Machine-learning estimates, not calculations

Within surrogate r²SCAN+rVV10, cubic Mo$_3$Si(100) with a rhombohedral HgIn(01$\bar{1}$2) overlayer is found to have a work of separation per unit area of 2.44 J/m2.
Within surrogate r²SCAN+rVV10, Cmcm HfSi2(010) on P4/mbm YB4(001) is found to have a work of separation per unit area of 4.47 J/m2.
Within surrogate r²SCAN+rVV10, Cmce Ga(111) on Pm-3m CoAl(110) is found to have a work of separation per unit area of 3 J/m2.
Within surrogate r²SCAN+rVV10, the Fe(110)/V-terminated SrVO$_3$(001) (cubic perovskite type) interface (remark: this method has passed no lab check, and failed one on pairs that react) is found to have an interface separation energy of 2.37 J/m2.
cubic SrS(100) with a tetragonal ZrSiS(001) overlayer was studied in surrogate r²SCAN+rVV10 (remark: this method failed a lab check: work of separation), where its work of separation per unit area equals 0.37 J/m2.
cubic Fe$_3$Al(100) with a tetragonal Mo$_2$B(211) overlayer was studied in surrogate r²SCAN+rVV10, where its work of separation per unit area equals 4.71 J/m2.
Within surrogate r²SCAN+rVV10, R-3m SrSn2As2(0001) on Fm-3m Cs2ZrCl6(110) (remark: this method failed a lab check: work of separation) is found to have a work of separation per unit area of 0.2 J/m2.
orthorhombic CaBr$_2$(110) with an orthorhombic Te$_2$SO$_7$(010) overlayer was studied in surrogate r²SCAN+rVV10, where its work of separation per unit area equals 0.29 J/m2.
orthorhombic BaPd(010) with a cubic Fe(110) overlayer was studied in surrogate r²SCAN+rVV10, where its work of separation per unit area equals 1.47 J/m2.
tetragonal FePt(101) with a tetragonal Nb$_5$Se$_4$(110) overlayer was studied in surrogate r²SCAN+rVV10, where its work of separation per unit area equals 1.96 J/m2.
Within surrogate r²SCAN+rVV10, I41/amd Sn(110) on I-4 ZnIn2Se4(001) (remark: this method failed a lab check: work of separation) is found to have a work of separation per unit area of 1.02 J/m2.
Within surrogate r²SCAN+rVV10, hexagonal AlN(11$\bar{2}$0) with a cubic Rh(111) overlayer (remark: this method failed a lab check: work of separation) is found to have a work of separation per unit area of 2.54 J/m2.
Fm-3m Ca(110) on Fm-3m K2PtCl6(110) was studied in surrogate r²SCAN+rVV10 (remark: this method failed a lab check: work of separation), where its work of separation per unit area equals 2.88 J/m2.
Within surrogate r²SCAN+rVV10, Ibam Ba2ZnSb2(010) on I4/mmm Ba2ZrS4(001) is found to have a work of separation per unit area of 0.89 J/m2.
Within surrogate r²SCAN+rVV10, orthorhombic MoO$_3$(100) with a cubic PdCu$_3$(110) overlayer (remark: this method failed a lab check: work of separation) is found to have a work of separation per unit area of 1.24 J/m2.
cubic CdF$_2$(110) with a cubic GaN(110) overlayer was studied in surrogate r²SCAN+rVV10, where its work of separation per unit area equals 1.57 J/m2.
Within surrogate r²SCAN+rVV10, the Be(0001)/Y$_2$Si$_2$O$_7$(110) (thortveitite type) interface (remark: this method failed a lab check: a work of adhesion's change between two substrates) is found to have an interface separation energy of 0.92 J/m2.
Within surrogate r²SCAN+rVV10, P63/mmc AlTi4N3(0001) on F-43m CdSe(100) (remark: this method failed a lab check: work of separation) is found to have a work of separation per unit area of 2.75 J/m2.
Pnma HfSi(001) on Fd-3m LiGa(110) was studied in surrogate r²SCAN+rVV10, where its work of separation per unit area equals 1.93 J/m2.
Within surrogate r²SCAN+rVV10, Pmn21 Te2SO7(010) on F-43m GaN(100) is found to have a work of separation per unit area of 0.72 J/m2.
Within surrogate r²SCAN+rVV10, the Pt$_3$Sn(111)/Zr-terminated Zr$_2$SnC(0001) (211 MAX type) interface (remark: this method has passed no lab check, and failed one on pairs that react) is found to have an interface separation energy of 4.61 J/m2.
cubic CaO(100) with a cubic TaIr$_3$(100) overlayer was studied in surrogate r²SCAN+rVV10 (remark: this method failed a lab check: work of separation), where its work of separation per unit area equals 1.38 J/m2.
rhombohedral RbTmS$_2$(10$\bar{1}$4) with a tetragonal Pr$_2$O$_2$Te(103) overlayer was studied in surrogate r²SCAN+rVV10, where its work of separation per unit area equals 1.16 J/m2.
Within surrogate r²SCAN+rVV10, hexagonal Ru(10$\bar{1}$1) with a tetragonal InBi(001) overlayer is found to have a work of separation per unit area of 2.41 J/m2.
Pm-3m LaSn3(111) on I4/mmm In(001) was studied in surrogate r²SCAN+rVV10, where its work of separation per unit area equals 1.09 J/m2.
cubic ZnSe(110) with a cubic NdPdBi(110) overlayer was studied in surrogate r²SCAN+rVV10, where its work of separation per unit area equals 0.91 J/m2.
Within surrogate r²SCAN+rVV10, cubic ScSb(100) with a monoclinic ZrTe$_3$(001) overlayer is found to have a work of separation per unit area of 0.4 J/m2.
Within surrogate r²SCAN+rVV10, Fm-3m Pd(111) on I4/mmm HfH2(101) is found to have a work of separation per unit area of 3.8 J/m2.
rhombohedral Bi(0001) with a cubic LaMg$_3$(111) overlayer was studied in surrogate r²SCAN+rVV10, where its work of separation per unit area equals 1.5 J/m2.
the Tl(0001)/BeAl$_2$O$_4$(101) (olivine type) interface was studied in surrogate r²SCAN+rVV10 (remark: this method failed a lab check: a work of adhesion's change between two substrates), where its interface separation energy equals 0.64 J/m2.
orthorhombic AlTaO$_4$(010) with a hexagonal Os(0001) overlayer was studied in surrogate r²SCAN+rVV10 (remark: this method failed a lab check: work of separation), where its work of separation per unit area equals 1.51 J/m2.
Within surrogate r²SCAN+rVV10, the Pb(111)/V-terminated V$_3$Si(001) (A15 type) interface (remark: this method has passed no lab check, and failed one on pairs that react) is found to have an interface separation energy of 2.14 J/m2.